A fitted model's guesses for known or invented materials (not first-principles results):

When monoclinic Al2SnBi3Au18 (C2/m, no. 12) is calculated with ML-r2SCAN, the estimated Eg is 0.00 eV.
When Cr and Ca on each other's sites in hexagonal CaCrC2 (P63/mmc, no. 194) (charge: 0) is calculated with ML-r2SCAN, the total energy change on exchanging the positions of two nearby atoms is 4.28 eV.
When cubic SrMg2F6 (P-43m, no. 215) is calculated with ML-r2SCAN, the estimated Eg is 7.54 eV.
When the (201) orthorhombic Gd4MgAl2O9 surface (Cmmm, no. 65) is calculated with ML-r2SCAN, the ionization energy is 3.33 eV.
We ran an ML model of the study of adsorption in HSE06+D4 (starting from r2SCAN's structures) on the (110) tetragonal ZnAlCrS4 surface (P4122, no. 91) and found that its adsorption energy E_ads of CO calculated using HSE06 with the D4 dispersion correction is -0.85 eV.
When the ScAs(100) (Fm-3m)/RbLuO2(0001) (R-3m) interface is calculated with ML-r2SCAN+rVV10 (remark: this method failed a lab check), the interfacial work of separation is 0.33 J/m^2.
When the LuIr2(100) (Fd-3m)/AlInN2(100) (Pmc21) [wurtzite (11-20)] interface is calculated with ML-r2SCAN+rVV10 (remark: this method failed a lab check), the interfacial work of separation is 3.15 J/m^2.
When monoclinic Ga5Si (C2/m, no. 12) is calculated with ML-PBEsol, the electron-phonon resistivity at 300 K is 9.1 μΩ cm.
When amorphous In57W19Se14Si10 oxide is calculated with ML-r2SCAN (remark: a learned potential made the glass), the DC dielectric constant is 13.0.
When monoclinic Cr3Ta5Se20 (Pm, no. 6) is calculated with ML-r2SCAN+rVV10, the E_f is -0.75 eV/atom.
We ran ML-PBEsol on tetragonal Ti2TaNi9 (P4/mmm, no. 123) and found that its estimated Eg is 0.00 eV.
When cubic HgBe3Te4 (P-43m, no. 215) is calculated with ML-r2SCAN+rVV10, the isotopically pure average lattice thermal conductivity at room temperature (r2SCAN, BTE) is 6.6 W/m·K.